Machine-learning estimates for possibly hypothetical materials.

With ML-r2SCAN+rVV10, we obtain for BaCl10Cs2Li2Pb2 in R3, no. 146 an effective mass of a hole (m*_h) of 1.4 m_e.
With ML-r2SCAN, we obtain for As2B2SeSi2Te in P21, no. 4 an ε_elec from r2SCAN of 9.
Calculations on Hg2O2Ra in P-3m1, no. 164 with ML-r2SCAN yield an ε_elec from r2SCAN of 5.9.
With ML-r2SCAN+rVV10, we obtain for amorphous Al29.1Si13.4Ti2.2O15.5N39.7 (remark: a learned potential made the glass) an energy of formation ΔE_f of -1.8 eV atom⁻¹.
Calculations on MgSe5SnSr3 in P3m1, no. 156 with ML-r2SCAN yield an elastic shear modulus of 25 GPa.
Calculations on CuO26Pd11Te7 in P21/c, no. 14 with ML-r2SCAN+U yield a predicted E_g of 0.5 eV.
With ML-r2SCAN+rVV10, we obtain for Al(111) on Ti-ended Ti2AlN(0001) (211 MAX structure) (remark: this method failed a lab check) a work of separation W_sep of 4.0 J/m2.
Calculations on amorphous Sb12Si12S46Se30 with ML-r2SCAN+D3 (remark: a learned potential made the glass) yield a per-atom formation energy of -0.2 eV atom⁻¹.
With ML-r2SCAN, we obtain for an isolated Sc solute atom in Hf in P63/mmc, no. 194 a heat of solution ΔH_sol from the pure element of 0.0 eV.
With an ML model of the study of a defect (r2SCAN+rVV10, against HSE06's band edges), we obtain for interstitial H in NaLi2LaBi2 in P-3m1 (remark: further charges may be stable) a defect formation enthalpy at mid-gap E_F under the growth conditions most favourable to the defect of 1.0 eV.
Calculations on amorphous Hf0.6Ac0.4O1.8 on monolayer WSe2 with ML-r2SCAN with hybrid band edges (remark: a learned potential made the glass; this method failed a lab check) yield a conduction band discontinuity (Hf0.6Ac0.4O1.8 relative to WSe2) of 2.4 eV.
Calculations on a GeO8Sn6(10-10) slab in P63mc, no. 186 with ML-r2SCAN yield an ionization energy of 5.4 eV.
Calculations on a neutral V_Fe center in Fe6Ga6Mn in R-3m, no. 166 (iron-rich environment) with ML-r2SCAN yield a formation enthalpy of 0.8 eV.
Calculations on O7P2Ti in P21, no. 4 with ML-r2SCAN yield an enthalpy of formation of -2.7 eV atom⁻¹.
Calculations on amorphous Y0.7Ti0.3O1.2N0.3 on 4H-SiC with ML-r2SCAN with hybrid band edges (remark: a learned potential made the glass; this method failed a lab check) yield a conduction band discontinuity (Y0.7Ti0.3O1.2N0.3 relative to 4H-SiC) of -0.2 eV.
Calculations on BGeNaO4 in I-4, no. 82 (temperature: 300) with ML-r2SCAN yield an average lattice thermal conductivity κ_L at 300 K without isotope scattering (Boltzmann transport equation, r2SCAN) of 9 W/mK.